None of the values below was calculated or measured; each is a machine-learned estimate of what the named method would yield. Some random noise has been added.

Turning to the nearest-neighbour configuration of F on the As sublattice and Sc occupying one B site in zinc-blende BAs, the ML-HSE06 neutral-pair binding energy (positive when the pair is more stable than its separate neutral parts) amounts to 3.3 eV.
The table lists the ML-r2SCAN+rVV10 relaxed work of adhesion for the Rh(111)-on-rock salt-type VN(001) interface carrying 10.9 atoms/nm² of S (remark: this method has passed no lab check, and failed one on pairs that react) as about 1.02 J/m2.
This section concerns monolayer MoSe2 with one F atom in place of a host Se atom sitting right next to a single Cu atom replacing Mo, whose binding energy (drop in energy from two distant neutral defects to one neutral pair) in ML-HSE06 is about 2.2 eV.
We report the ML-r2SCAN work of separation (relaxed, with the impurity staying on whichever surface gives the lower energy) for W(110)/ZrN(001) (rock salt structure) with 6.0e14 atoms/cm² of C between film and substrate (remark: not checked against measurements) as 2.5 J/m².
If ML-r2SCAN is used for an interface holding C at a dose of 3.0e14 cm^-2 between Re(0001) and TiO2(101) (rutile structure) (remark: not checked against measurements), the resulting relaxed work of separation is about 1.59 J/m2.
For reference, the ML-HSE06 binding energy (cost of moving the two defects far apart, all species neutral) for a complex of the Bi-on-Cu substitution and Li substituting for Cu at nearest-neighbour separation in cuprite Cu2O is 1.2 eV.
Result for one vanadium atom in place of a host Sn atom next to F occupying one O site in litharge-type SnO, ML-HSE06 level, neutral complex binding energy: 0.1 eV.
Here the neutral complex binding energy for the product of the Pd_i defect falling into a vacancy left by a missing O atom in TiO2 (I41/amd) is given by ML-HSE06 as about 1.4 eV.
Based on ML-r2SCAN, the work of separation after relaxation for Al3Sc(111) on YOF(0001) (rhombohedral oxyfluoride structure) with B at a dose of 8.1e14 cm^-2 between them (remark: not checked against measurements) is estimated at about 0.33 J/m2.
ML-r2SCAN puts the work of separation (relaxed separated slabs minus the joined interface, per unit area, with the impurity on its preferred side) for Au(001) in contact with lithium niobate-type LiTaO3(10-10) across an interface containing 12.1 atoms of Si per square nanometre (remark: not checked against measurements) at 0.8 J/m².
